Approximate values: calculated results with some random noise added.

The entry for an Al$_{x}$Ga$_{1-x}$As (x = 0.1875)/Al$_{x}$Ga$_{1-x}$As (x = 0.8125) heterostructure, strained to GaAs (001) records the approximate HSE06 + spin-orbit coupling electron barrier from the first layer into the second as about 0.03 eV.
Within approximate HSE06 + spin-orbit coupling, the hole barrier from the first layer into the second for an InP/In$_{0.375}$Al$_{0.3125}$Ga$_{0.3125}$As heterostructure, strained to InP (001) comes to about -0.4 eV.
The partition energy (inside Si0.5Ge0.5 less inside Ge) for an interstitial Cu atom at the Si$_{0.5}$Ge$_{0.5}$-on-Ge(001) interface (sheet concentration of 1.55×10¹⁴ atoms/cm²) (remark: another sort of site lies lower; the alloy is an ordered stand-in), according to approximate r2SCAN meta-GGA, is -0.42 eV.
The approximate HSE06 hybrid DFT prediction for the metastable transition level below conduction band (-2/-3) of a Si vacancy in HfSiO$_{4}$ (I4$_{1}$/amd) (remark: v_Si can rearrange into a lower defect) is about 4.20 eV.
Our approximate r2SCAN+rVV10 with HSE06 band edges estimate of the hole barrier from the lower sheet into the upper for 1L-GaSe/1L-BiTeBr (remark: this method failed a lab check: barrier for holes) is about -0.58 eV.
